Approximate values from a learned model for possibly hypothetical materials:

crystal; method; remark; result
Si0.34375Ge0.65625/Si0.75Ge0.25 on Si(001); ML-HSE06 + SOC; this method failed a lab check; valence band step from Si0.75Ge0.25 to Si0.34375Ge0.65625 0.4 eV
Ga0.875Al0.125N/Zn0.875Mg0.125O interface (substrate: GaN(10−10)); ML-HSE06 + SOC; this method failed a lab check; valence band step from Mg0.125Zn0.875O to Al0.125Ga0.875N 0.0 eV
In0.25Ga0.75As0.3125Sb0.6875/InP interface (substrate: GaSb(001)); ML-HSE06 + SOC; this method failed a lab check; valence band step from InP to In0.25Ga0.75As0.3125Sb0.6875 0.7 eV
In0.3125Ga0.6875As0.3125Sb0.6875/Ga0.5625Al0.4375Sb interface (substrate: GaSb(110)); ML-HSE06 + SOC; this method failed a lab check; valence band step from Al0.4375Ga0.5625Sb to In0.3125Ga0.6875As0.3125Sb0.6875 0.1 eV
GaSb0.9375As0.0625/GaAs interface (substrate: In0.125Al0.875Sb(001)); ML-HSE06 + SOC; this method failed a lab check; valence band step from GaAs to GaAs0.0625Sb0.9375 0.2 eV
Al0.25Ga0.75As0.8125P0.1875/In0.125Ga0.875P0.8125Sb0.1875 interface (substrate: GaAs(001)); ML-HSE06 + SOC; this method failed a lab check; valence band step from In0.125Ga0.875P0.8125Sb0.1875 to Al0.25Ga0.75As0.8125P0.1875 -0.2 eV
Ga0.5625In0.4375Sb/CdSe interface (substrate: GaSb(001)); ML-HSE06 + SOC; this method failed a lab check; valence band step from CdSe to In0.4375Ga0.5625Sb 1.5 eV
InP/AlSb0.1875As0.8125 interface (substrate: CdSe0.6875Te0.3125(110)); ML-HSE06 + SOC; this method failed a lab check; valence band step from AlAs0.8125Sb0.1875 to InP -0.2 eV